Machine-learning estimates, not calculations

We ran ML-estimated r2SCAN+rVV10 on R-3m MgAl2Se4 (0001) covered by I-42d CuInS2 (101) and found that its work of separation W_sep is 0.21 J m-2.

When R-3c Ti2O3(11-20) on P42/mnm GeO2(100) is calculated with ML-estimated r2SCAN+rVV10 (remark: this method failed a lab check: work of separation), the work of separation W_sep is 2.99 J m-2.

When R-3m Ba3P2O8(0001) on P4/nmm Bi2OS2(001) is calculated with ML-estimated r2SCAN+rVV10, the work of separation W_sep is 0.34 J m-2.

We ran ML-estimated r2SCAN+rVV10 on Pnma Ca2Sn (100) covered by Fd-3m C (111) and found that its work of separation W_sep is 1.88 J m-2.

We ran ML-estimated r2SCAN+rVV10 on P-4m2 InGaP2 (112) [zincblende (110)] covered by P63/mcm Hf5Ge3 (10-10) (remark: this method failed a lab check: work of separation) and found that its work of separation W_sep is 2.66 J m-2.

We ran ML-estimated r2SCAN+rVV10 on Fm-3m Al (111) covered by R-3m PtTe (0001) and found that its work of separation W_sep is 0.83 J m-2.

When Pnma Ca2Ge (001) covered by Fd-3m ZrMo2 (100) is calculated with ML-estimated r2SCAN+rVV10 (remark: this method failed a lab check: work of separation), the work of separation W_sep is 2.08 J m-2.

When Pnma MoGe2(101) on P63/mmc V2AlC(0001) is calculated with ML-estimated r2SCAN+rVV10, the work of separation W_sep is 4.45 J m-2.